Machine-learning estimates, not calculations

When Br migration by the interstitial mechanism in LiTaO3 (R3c) (rhombohedral, charge -1) is calculated with ML-estimated DFT-r2SCAN, the migration barrier is 1.13 eV.

We ran estimated DFT-r2SCAN on migration of the rhenium interstitial in θ-Al2O3 (C2/m) (+1 charge state) and found that its migration barrier is 0.96 eV.

We ran ML-DFT-r2SCAN on migration of the palladium interstitial in polar orthorhombic HfO2 (Pca21) (+1 charge state) and found that its migration barrier is 1.73 eV.

When Ru migration by the interstitial mechanism in InP (F-43m) (zinc-blende, charge +4) is calculated with ML-DFT-r2SCAN, the migration barrier is 1.82 eV.

When vacancy-mediated indium diffusion on the zirconium sublattice in rock-salt ZrN (Fm-3m) is calculated with ML-estimated DFT-r2SCAN, the migration barrier is 3.86 eV.

When migration of the iron interstitial in β-Ga2O3 (C2/m) (neutral) is calculated with ML-estimated DFT-r2SCAN, the migration barrier is 0.25 eV.

When migration of the chromium interstitial in ZnO (+1 charge state) is calculated with estimated DFT-HSE06, the migration barrier is 0.69 eV.

We ran estimated DFT-HSE06 on H migration by the interstitial mechanism in SnO2 (P42/mnm) (rutile, charge -1) and found that its migration barrier is 0.77 eV.

When migration of the platinum interstitial in bixbyite Sc2O3 (Ia-3) (+2 charge state) is calculated with estimated DFT-HSE06, the migration barrier is 1.89 eV.

When migration of the manganese interstitial in ordered crystalline InGaZnO4 (P2/m) (+1 charge state) is calculated with ML-predicted DFT-r2SCAN, the migration barrier is 0.52 eV.

When La migration by the vacancy mechanism in Al (Fm-3m) (fcc, on Al's site, paired with a vacancy of Al) is calculated with ML-estimated DFT-r2SCAN, the migration barrier is 1.67 eV.

When migration of the vanadium interstitial in rutile GeO2 (P42/mnm) (+2 charge state) is calculated with ML-estimated DFT-HSE06, the migration barrier is 1.17 eV.

When vacancy-mediated chlorine diffusion on the fluorine sublattice in fluorite-type CaF2 (Fm-3m) (+1 charge state) is calculated with surrogate DFT-r2SCAN, the migration barrier is 1.78 eV.

When vacancy-mediated silicon diffusion on the germanium sublattice in Ge (neutral) is calculated with surrogate DFT-HSE06, the migration barrier is 1 eV.

We ran surrogate DFT-HSE06 on migration of the sulfur interstitial in GaSb (neutral) and found that its migration barrier is 0.94 eV.

We ran ML-estimated DFT-r2SCAN on migration of the phosphorus interstitial in 3C-SiC (F-43m) (+1 charge state) and found that its migration barrier is 1.94 eV.

We ran estimated DFT-r2SCAN on migration of the zinc interstitial in ordered zinc-blende Si0.5Ge0.5 (F-43m) (+1 charge state) and found that its migration barrier is 0.46 eV.

When S migration by the interstitial mechanism in GaP (F-43m) (zinc-blende, charge -2) is calculated with ML-predicted DFT-HSE06, the migration barrier is 1.18 eV.

When vacancy-mediated tellurium diffusion on the selenium sublattice in ZnSe (+2 charge state) is calculated with estimated DFT-r2SCAN, the migration barrier is 1.86 eV.

We ran ML-predicted DFT-r2SCAN on migration of the fluorine interstitial in Au and found that its migration barrier is 0.35 eV.

We ran surrogate DFT-r2SCAN on vacancy-mediated iron diffusion on the zinc sublattice in ZnTe (-2 charge state) and found that its migration barrier is 1.29 eV.

When vacancy-mediated strontium diffusion on the silicon sublattice in C54 TiSi2 (Fddd) is calculated with ML-estimated DFT-r2SCAN, the migration barrier is 1.93 eV.

When vacancy-mediated niobium diffusion on the nitrogen sublattice in TiN is calculated with ML-estimated DFT-r2SCAN, the migration barrier is 4.02 eV.

We ran ML-predicted DFT-HSE06 on vacancy-mediated bromine diffusion on the oxygen sublattice in MgO (+3 charge state) and found that its migration barrier is 2.52 eV.